Machine-learning estimates:

When an ordered Sr0.75Ca0.25O(10-14) slab [R-3c] (from the bulk band edges) is calculated with ML-DFT-r2SCAN, the ionization potential (IP) is 3.91 eV.

When the interface between HfPt3 and diamond (111) is calculated with ML-DFT-r2SCAN, the specific interface energy γ_i is 4.05 J/m^2.

When Al(001) on LaScO3(001) (orthorhombic perovskite structure) is calculated with ML-r2SCAN+rVV10 with HSE06 band edges, the electron barrier height is 1.67 eV.

We ran ML-DFT-r2SCAN on Au3RuBi3Zn11 [C2/m] and found that its ω_p is 3.78 eV.

We ran ML-DFT-r2SCAN on the (12-30) surface of Sn2GeSi [P3] and found that its surface formation energy is 0.88 J/m^2.

When a Pa2RaS6(2-1-12) slab [P-31m] (from the bulk band edges) is calculated with ML-DFT-HSE06, the ionization potential (IP) is 6.61 eV.

We ran ML-DFT-r2SCAN on amorphous Si52Y33Sc15 oxynitride with 20% N (remark: a learned potential made the glass) and found that its predicted electronic band gap taking tail states into account is 3.62 eV.

We ran ML-DFT-r2SCAN on amorphous N0.39H0.35Al0.26 (density 2.261 g/cm³) (remark: a learned potential made the glass) and found that its static k value is 6.86.

We ran ML-HSE06+SOC on GaSb/In0.25Al0.375Ga0.375As0.25Sb0.75 on GaSb(001) (remark: this method failed a lab check) and found that its valence band discontinuity ΔE_v (positive if higher in GaSb) is 0.26 eV.

When amorphous Si80Ni20 oxide is calculated with ML-r2SCAN+rVV10 (remark: a learned potential made the glass), the density is 2.52 g/cc.

We ran ML-DFT-HSE06 on the (001) surface of MnPdO6 [P1] (from the bulk band edges) and found that its ionization potential (IP) is 8.39 eV.

We ran ML-DFT-r2SCAN on amorphous Hf0.45Y0.4Al0.15Ox (remark: a learned potential made the glass) and found that its static k value is 17.8.

We ran ML-r2SCAN+rVV10 on amorphous hafnium lanthanum oxynitride (Hf0.54La0.46O1.159N0.407) (remark: a learned potential made the glass) and found that its Young's modulus is 106 GPa.

When Ga2Cd3S6 [R3] is calculated with ML-DFT-HSE06, the predicted E_gap is 2.60 eV.

We ran ML-DFT-r2SCAN on VTi2ScC4 [Cmmm] and found that its shear elastic modulus is 183 GPa.

We ran ML-DFT-r2SCAN on Ta3Cu4P4RhSe4 [P3m1] and found that its ω_p is 1.81 eV.

We ran ML-r2SCAN+rVV10 on a Mo4HgS8(100) slab [Cmc21] and found that its ionization potential (IP) is 5.44 eV.

We ran ML-r2SCAN and r2SCAN+rVV10 on ordered Al0.25In0.25Ga0.5SbS4 [P222] and found that its ε_s is 11.8.

When LuBi16Hg7O48 [Fmmm] is calculated with ML-r2SCANh, the predicted E_gap is 0.00 eV.

When the Zr-terminated CaZrO3 (010) (orthorhombic perovskite structure)–CuZn (110) interface is calculated with ML-r2SCAN+rVV10 with HSE06 band edges, the electron barrier height is 2.27 eV.

We ran ML-DFT-r2SCAN on FeTa3O9 [C2/c] and found that its effective hole mass is 7.1 m_0.

When amorphous hafnium silicon germanium zirconium oxide (Si/(Hf+Si+Ge+Zr) = 0.12, Ge/(Hf+Si+Ge+Zr) = 0.09, Zr/(Hf+Si+Ge+Zr) = 0.03) is calculated with ML-r2SCAN+rVV10 (remark: a learned potential made the glass), the formation energy E_f is -3.45 eV/atom.

When amorphous Y51Co34Hf15 oxide is calculated with ML-r2SCAN+rVV10 (remark: a learned potential made the glass), the Young's modulus is 115 GPa.

When CaTa3Nb6C7 [C2] is calculated with ML-DFT-r2SCAN, the formation enthalpy is -0.60 eV/atom.

When a SnAuNb4C2(11-20) slab [P-6m2] is calculated with ML-DFT-r2SCAN, the E_vac − E_F is 3.71 eV.

When CaAgGe2 [Pmn21] is calculated with ML-DFT-r2SCAN, the ω_p is 3.68 eV.

When the (0001) surface of RbYSe2 [R-3m] (from the bulk band edges) is calculated with ML-DFT-HSE06, the ionization potential (IP) is 2.01 eV.

We ran ML-DFT-r2SCAN on NiHfSc4 [P4/mmm] and found that its ω_p is 3.02 eV.

When hexagonal CdS (11-20) on a trigonal BaMg2Sb2 (10-11) substrate is calculated with ML-r2SCAN+rVV10 with HSE06 band edges, the valence band discontinuity ΔE_v (positive if higher in CdS) is -1.55 eV.

We ran ML-HSE06+SOC on the junction between MgS1−xSex (x = 0.1875) and Si1−xGex (x = 0.375) on a (001) Si substrate (remark: this method failed a lab check) and found that its conduction band discontinuity ΔE_c (positive if higher in Si0.625Ge0.375) is -0.39 eV.

When La3AgO5 [P63/mcm] is calculated with ML-DFT-r2SCAN, the predicted E_gap is 2.65 eV.

When the InTaO4 (−111) (wolframite structure)–Os (0001) interface is calculated with ML-r2SCAN+rVV10 (remark: this method failed a lab check), the ideal work of separation (W_sep) is 1.72 J/m^2.